ML-r2SCAN meta-GGA predicts that a (1 0 1)-oriented surface of C6H8O4Zn (space group P-1, #2) has a surface energy of 0.19 J/m².
ML-r2SCAN meta-GGA gives Si2As (space group R-3m, #166) (for T = 300 K) an isotopically pure lattice thermal conductivity of 49 W/(m K).
ML-r²SCAN+rVV10 gives cubic ZnS(110)/cubic GeTe(100), coincidence cell 2 (remark: this method failed a lab check) a work of separation of 0.32 J/m².
ML-r²SCAN with HSE06 band edges gives interstitial H in CuAlO2 (space group P63/mmc) (remark: further charges may be stable) a transition level above valence band (+1/0) of 1.03 eV.
ML-r²SCAN with HSE06 band edges gives the As_S defect in olivine-type calcium thiosilicate (optimal growth conditions for forming the defect) (remark: further charges may be stable) a formation energy with Fermi level in mid gap of 1.73 eV.
ML-BEEF-vdW, on RPBE's structures gives a (10-11)-oriented surface of Sr2Ag17 (space group R-3m, #166) an adsorption energy of O by BEEF-vdW of 0.05 eV.
ML-r²SCAN with HSE06 band edges gives the N_O defect in MgCO3 (magnesium carbonate) (space group R-3c, #167) (optimal growth conditions for forming the defect) (remark: further charges may be stable) a formation energy with Fermi level in mid gap of 2.81 eV.
ML-r2SCAN meta-GGA gives YSbSn2As8Te6 (space group P3, #143) an electronic permittivity by r2SCAN of 13.9.